According to ML-HSE06, orthorhombic Ca2Ga2S5 (No. 61) has an electronic dielectric constant of 5.0.